{"formula": "Bi2RhCo", "sg": "Pmm2, no. 25", "xc": "ML-r2SCAN+rVV10", "bulk modulus B_0 [GPa]": 68}
{"formula": "Al7Sc14Hf3N25", "sg": "P-4m2, no. 115", "case": "temperature: 300", "xc": "ML-DFT (r2SCAN)", "isotopically pure average lattice thermal conductivity at room temperature (r2SCAN, BTE) [W/(m·K)]": 19.4}